Rough figures, taken from calculations and perturbed at random.

For P6/mmm YCu5(0001) on Fm-3m GeTe(111) (remark: this method failed a lab check: work of separation), the work of separation W_sep at the approximate r²SCAN+rVV10 level of theory is about 1.91 J/m².
We report the approximate r²SCAN+rVV10 work of separation W_sep for Mo(110) on Mo2C(101) (ζ-Fe2N structure) as 4.69 J/m².
Note that the approximate r²SCAN+rVV10 work of separation W_sep for Cu2O(110) on top of KPrS2(10-14) is about 1.41 J/m².
Evaluating the work of separation W_sep for Ti2N(111) on top of TiSi2(111) (Fddd) with approximate r²SCAN+rVV10 gives about 3.5 J/m².
The entry for Pa-3 MgTe2(110) on Pnma ScAlO3(100) records the approximate r²SCAN+rVV10 work of separation W_sep as 1.8 J/m².
In this work, the work of separation W_sep for LaCuO3(01-12) on top of MoN(10-10) at the approximate r²SCAN+rVV10 level is 4.05 J/m².
The approximate r²SCAN+rVV10 functional places the work of separation W_sep for NbP(103) on top of GeSb2Te4(0001) (remark: this method failed a lab check: work of separation) at about 0.6 J/m².
Here the work of separation W_sep for MgO(100) on top of Li2CeN2(0001) is given by approximate r²SCAN+rVV10 as about 1.31 J/m².
Question: For Hf3Ge2(100) on top of ThN(100), what is the work of separation W_sep in approximate r²SCAN+rVV10? Answer: 2.45 J/m².
Note that the approximate r²SCAN+rVV10 work of separation W_sep for the Sb(0001)/FeB-structured TiSi(210) interface is about 0.7 J/m².
Using approximate r²SCAN+rVV10, we find that the work of separation W_sep for Ti(0001) on CdF2(110) (fluorite structure) (remark: this method failed its lab check) is about 3.58 J/m².
System: MgPd(110) on top of PtP2(110) (remark: this method failed a lab check: work of separation); functional: approximate r²SCAN+rVV10; work of separation W_sep: about 2.6 J/m².
Density functional theory with approximate r²SCAN+rVV10 puts the work of separation W_sep for Ra(100) on top of Yb(100) at 1.02 J/m².
Result for Fd-3m C(110) on Pnma LaYO3(001), approximate r²SCAN+rVV10 level, work of separation W_sep: about 2.60 J/m².
System: SrSn(010) on top of Mo3Ga(110); functional: approximate r²SCAN+rVV10; work of separation W_sep: 2.4 J/m².
The predicted work of separation W_sep for ScSb(100) on top of Sr3Ti2O7(001) (remark: this method failed a lab check: work of separation), using approximate r²SCAN+rVV10, is about 0.71 J/m².
Turning to IrO2(110) on top of Cs2ZrCl6(100) (remark: this method failed a lab check: work of separation), the approximate r²SCAN+rVV10 work of separation W_sep amounts to about 0.38 J/m².
